Surrogate-model predictions

Crystal; Theory; Remark; Work of separation [J/m²]
Co2Si(100)/Sr3SnO(110) interface; ML-r²SCAN+rVV10; -; 1.8
Rb2Se(110)/SiGe(110) interface; ML-r²SCAN+rVV10; -; 0.8
YIr2(111)/c-BN(111)A interface; ML-r²SCAN+rVV10; this method failed a lab check: work of separation; 3.4
Cu2SnTe3(101)/ZrMo2(100) interface; ML-r²SCAN+rVV10; -; 2.9
TiIr3(100)/TiAl(001) interface; ML-r²SCAN+rVV10; -; 7.5
ZrMo2(110)/MnTiO3(10-14) interface; ML-r²SCAN+rVV10; this method failed a lab check: work of separation; 2.9
Ni3S2(10-11)/PbI2(0001) interface; ML-r²SCAN+rVV10; this method failed a lab check: work of separation; 0.4
BiGaO3(010)/PbF2(111) interface; ML-r²SCAN+rVV10; -; 0.3